Surrogate-model predictions for real and hypothetical materials (not calculations):

formula; symmetry; system; theory; remark; ε(0/1-) − E_v [eV]
RbDyS2; R-3m, #166; iron incorporated on the dysprosium sublattice; ML-DD-RSH-CAM; "further charges may be stable; 4f levels left out"; 1.85
CdGa2S4 (cadmium gallium sulfide); C2/m, #12; gallium vacancy defect; ML-r²SCAN+rVV10 with HSE06 band edges; further charges may be stable; 0.79
Sn3H3S3I2Cl; Pnma, #62; hydrogen vacancy defect; ML-r²SCAN with HSE06 band edges; further charges may be stable; 0.97
Ta3Cd4Sb3O17; P2_1/c, #14; tantalum-on-cadmium antisite; ML-HSE06; further charges may be stable; 3.03
ZnAlPSe; R3m, #160; iron incorporated on the zinc sublattice; ML-HSE06; further charges may be stable; 2.29
Mg4V2O9; P2_1, #4; boron incorporated on the oxygen sublattice; ML-r²SCAN with HSE06 band edges; further charges may be stable; 3.45
BN; F-43m; Mg on B's site; ML-PBE0; further charges may be stable; 0.82
SrLaMgTaO6; Pc; Zn on Mg's site; ML-r²SCAN with HSE06 band edges; further charges may be stable; 5.33
Na6LaSb3; R-3m, #166; calcium incorporated on the lanthanum sublattice; ML-HSE06; further charges may be stable; 0.03
double perovskite Ca2InOsO6; -; lithium incorporated on the indium sublattice; ML-HSE06; further charges may be stable; 0.30
Mg2SnGeN4; Pmn2_1, #31; nickel incorporated on the tin sublattice; ML-r²SCAN with HSE06 band edges; further charges may be stable; 1.38
Sr9Bi2Te6; Cmcm, #63; bismuth vacancy defect; ML-HSE06; further charges may be stable; 1.74
CaSeAlP; I2_12_12_1, #24; aluminum vacancy defect; ML-DD-RSH-CAM; further charges may be stable; 1.14
Cs4B9S9; P-1, #2; beryllium incorporated on the boron sublattice; ML-r²SCAN+rVV10 with HSE06 band edges; further charges may be stable; 1.30
YBO3; R-3c; Si on B's site; ML-HSE06; further charges may be stable; 4.84
BaTaF7; Pa-3, #205; tungsten incorporated on the tantalum sublattice; ML-DD-RSH-CAM; further charges may be stable; 8.00